PdPtAgSb in F4̄3m, #216 | ML-r2SCAN | bulk modulus: 145 GPa
La₃AuTe in Cmcm, #63, neutral La monovacancy (VLa), La-rich | ML-r2SCAN | formation energy E_f: 1.8 eV
Ta₄Mn₆Al₂Cr₃Pt₂₁ in I4̄m2, #119 | ML-r2SCAN | formation enthalpy: -0.7 eV atom⁻¹
Mn₂Rh₂C in P3̄m1, #164 | ML-r2SCAN | formation enthalpy: -0.1 eV atom⁻¹
ordered Hg₀.₅Zn₀.₅S in Pna2₁, #33, Hg interstitial (Hgᵢ) | ML-r²SCAN+rVV10 with HSE06 band edges (remark: further charges may be stable) | (+1/0) CTL above the VBM: 1.6 eV
Zr₂PAu in Amm2, #38 | ML-r2SCAN | formation enthalpy: -1.0 eV atom⁻¹
orthorhombic Ga(111) contact to cubic La₂Hf₂O₇(110) | ML-r²SCAN+rVV10 with HSE06 band edges (remark: this method failed a lab check) | Ec − EF at the interface: 1.9 eV
HfMn₄Ga₇AgRu in P4mm, #99 | ML-r2SCAN | free-carrier plasma frequency: 3.3 eV